Estimated by a model fitted to DFT

Formula & Theory & Remark & Work of separation [J/m²] \\
\hline
CaZrO3 (010) covered by Sr2Sn (001) & estimated r²SCAN+rVV10 & - & 1.13 \\
InP (100) covered by RuAl (100) & estimated r²SCAN+rVV10 & this method failed a lab check: work of separation & 4.96 \\